Values estimated by a neural network (not simulated directly).

crystal, method, remark, Young's modulus [GPa]
amorphous B32Si29Al22La17 oxynitride with 18% N, ML-r²SCAN+rVV10, a learned potential made the glass, 83
a-SiO2-B2O3-Al2O3 (molar ratio 81:12.5:6.5), ML-r²SCAN+rVV10, a learned potential made the glass, 58
a-Ga2O3-Ta2O5 (molar ratio 91:9), ML-r²SCAN+rVV10, a learned potential made the glass, 112
amorphous Ta85Ni12Al3 alloy, ML-DFT (r2SCAN), a learned potential made the glass; the modulus is about 15% above a fully relaxed glass's, 141
amorphous Hf62Sr38 oxide, ML-r²SCAN+rVV10, a learned potential made the glass, 97
a-SiO2-GeO2-Nb2O5 (molar ratio 69.6:19.9:10.5), ML-r²SCAN+rVV10, a learned potential made the glass, 57
a-TeO2-Bi2O3 (molar ratio 85.7:14.3), ML-r²SCAN+rVV10, a learned potential made the glass, 42.0
amorphous Zr76Y14P10 oxide, ML-r²SCAN+rVV10, a learned potential made the glass, 125
a-B2O3-ZnO-Ta2O5 (molar ratio 58.7:34.7:6.6), ML-r²SCAN+rVV10, a learned potential made the glass, 52.0
a-Te72In19Ag9, ML-r²SCAN+rVV10, a learned potential made the glass, 26.4
amorphous W76Ti24, ML-DFT (r2SCAN), a learned potential made the glass; the modulus is about 15% above a fully relaxed glass's, 185
a-Ga44Bi35S16Ge5, ML-r²SCAN+rVV10, a learned potential made the glass, 45.7